TiPtNb5 intermetallic [P4/mmm] by ML-r2SCAN meta-GGA -> E_coh with spin-orbit coupling 6.20 eV/atom
Sc3Ni2Ru intermetallic [P4/mmm] by ML-r2SCAN meta-GGA -> ratio of absorption cross-section to particle volume for a small sphere suspended in water at wavelengths of 400 to 700 nm 18.2 μm²/μm³
BErO3 [P21/c] by ML-r²SCAN+rVV10 -> C33 243 GPa
Mg2NbFe3 [P4/mmm] by ML-vdW-DF3-opt2 -> electronic DOS g(EF) 0.84 per eV per atom